{"compound": "CuInGeSe4", "space_group": "I-4", "system": "cadmium replacing indium (Cd_{In})", "method": "ML-DD-RSH-CAM", "remark": "further charges may be stable", "(+/0) charge transition level above the VBM [eV]": 0.25}
{"compound": "amorphous Al75B20Zr5 oxide", "method": "ML-r2SCAN+rVV10", "remark": "a learned potential made the glass", "mass density (ρ) [g/cm3]": 3.12}